Machine-learning estimates, not calculations

ML-predicted r²SCAN+rVV10 gives LaMg3 (110) (Fm-3m)/WC (11-20) (P-6m2) an interface separation energy of 3.18 J/m^2.